Estimates for ideal, clean interfaces

estimated r²SCAN+rVV10 gives a film of orthorhombic MoP2(010) on cubic TaN(100) a work of separation of 1.9 J/m².